- Zr5Si3/3C-SiC (001): ML-r2SCAN with HSE06 band edges (remark: this method failed a lab check) n-type SBH 0.42 eV
- KAu3GeS4 (space group C2/c, no. 15): ML-HSE06 estimated E_g 2.40 eV
- amorphous ITZO (In:Sn:Zn = 64:19:17): ML-r2SCAN (remark: a learned potential made the glass) static dielectric constant 15.7
- tetragonal CdZnTe2 (001) [zincblende (100)]/hexagonal NaO (10-10) interface: ML-r2SCAN+rVV10 (remark: this method failed a lab check) work of separation per unit area 0.79 J m-2